According to ML-r2SCAN+rVV10, amorphous (Al2O3)0.471(HfO2)0.529 (remark: a learned potential made the glass) has a Young's modulus (Y) of 156 GPa. At the ML-RPBE level, the (0001) facet of Ga5O6 (P-3c1, #165) shows a RPBE Ead(OOH) of 4.11 eV. At the ML-HSE06 level, amorphous Ta53Si41Sc6 oxide (remark: a learned potential made the glass) shows a predicted band gap Eg including band-tail states of 4.97 eV. At the ML-r2SCAN level, a neutral Ba vacancy in Ba2Ta2O7 (Cmc21) (Ba-rich) shows an energy of formation of 9.91 eV. According to ML-r2SCAN+rVV10, bismuth oxyfluoride (001) [P4/nmm] covered by niobium-tin(111) [Pm-3n] (remark: this method failed a lab check) has an ideal work of separation (W_sep) of 1.64 J/m2. At the ML-r2SCAN level, the (110) facet of Sr3Ag4Ga2 (C2/m, #12) shows a surface energy σ of 0.72 J/m2. According to ML-HSE06, the (0001) facet of Ba3As2S6 (R3c, #161) (from the bulk band edges) has an ionization energy of 4.97 eV. At the ML-r2SCAN level, Y2HfIr4Si3 (P-4m2, #115) shows an enthalpy of formation of -1.12 eV atom⁻¹. At the ML-r2SCAN with HSE06's shift level, amorphous (BaO)0.947(La2O3)0.053 (remark: a learned potential made the glass; this method failed a lab check) shows a predicted optical band gap (Tauc) of 3.54 eV. According to ML-r2SCAN+rVV10, the silver(111)/1L-MoTe2 contact has an unrelaxed interfacial cleavage energy of 0.78 J/m2. At the ML-r2SCAN+rVV10 level, MgBe3Te2S2 (P-1, #2) shows a K0 of 63 GPa. According to ML-r2SCAN+U, Ba3PtSb2O9 (P-3m1, #164) (remark: without LO-TO splitting) has a maximum zone-center phonon frequency (no LO-TO splitting) of 695 cm^-1. According to ML-r2SCAN, ScZr2PtO (I4/mcm) has a shear modulus of elasticity of 71 GPa. According to ML-r2SCAN+rVV10, amorphous Ge12Te8Se28S52 (remark: a learned potential made the glass) has a ΔE_form of -0.01 eV atom⁻¹. At the ML-r2SCAN level, Li3Sc(LuO3)2 (P2_1/c, #14) (remark: without LO-TO splitting) shows a maximum zone-center phonon frequency (no LO-TO splitting) of 658 cm^-1. At the ML-r2SCAN+rVV10 level, Ca(111) on KBr(001) (rock salt structure) (remark: this method failed a lab check) shows a separation work of 0.24 J/m2.